Surrogate-model predictions

SiO2 in P3221, vacancy-mediated selenium diffusion, α-quartz, on O's site, paired with a vacancy of O, charge 0
functional: estimated r2SCAN
kinetic barrier to long-range diffusion: 4.83 eV

SiC, interstitial Ta carrying total charge +2, 4H
functional: ML-estimated r2SCAN
migration barrier: 2.15 eV

Sc2O3 in Ia-3, mobile interstitial Cu in charge state +2, bixbyite
functional: surrogate r2SCAN
migration barrier: 1.08 eV

germanium, Mn_i [0]
functional: ML-estimated r2SCAN
activation energy for migration: 0.34 eV

zinc-blende BAs, Y substituting B and migrating via a B vacancy carrying total charge -3
functional: estimated r2SCAN
migration enthalpy: 3.84 eV

bixbyite yttrium(III) oxide, interstitial vanadium diffusion, triply positive
functional: ML-estimated DFT-r2SCAN
migration barrier: 1.92 eV

YF3 in Pnma, Ca atom at an interstitial site, q = +2, orthorhombic
functional: estimated r2SCAN
long-range migration barrier: 1.58 eV

Cu2O, mobile interstitial Al, q = +1, cuprite
functional: estimated r2SCAN
migration barrier: 0.82 eV